ML estimates for known or invented materials (not simulated directly)

formula; symmetry; theory; result
NaBiO2; C2/c, #15; ML-DFT (r2SCAN); high-frequency dielectric constant 4.76
KInS2; R-3m, #166; ML-DFT (r2SCAN); high-frequency dielectric constant 5.06
Sc4AlGaN6; Cm, #8; ML-HSE06, on the structure from r2SCAN; electronic contribution to the relative permittivity at the HSE06 level 6.33
MgMn3FeMoO9; Pna21, #33; ML-r2SCAN+U and HSE06; high-frequency dielectric constant 5.28
Na2Tl2Zn3Cr2SbS10; C2/c, #15; ML-r2SCAN and HSE06; high-frequency dielectric constant 6.93
K2NiCl2F2; C2/m, #12; ML-r2SCAN+U and HSE06; high-frequency dielectric constant 2.48
RbK2VSe3S; Pnma, #62; ML-DFT (r2SCAN); optical dielectric constant calculated with r2SCAN 4.22
Y7Be2Ag7SeS15; Cc, #9; ML-hybrid DFT (HSE06); high-frequency dielectric constant 6.44